Machine-learning estimates, not calculations

Compound & Theory & Remark & Separation work [J/m^2] \\
\hline
TiSi2 (010) [Cmcm]/SnTe (100) junction & ML-estimated r2SCAN+rVV10 & this method failed a lab check: work of separation & 1.6 \\
TbMg (110)/cubic TaN (100) junction & ML-estimated r2SCAN+rVV10 & - & 2.29 \\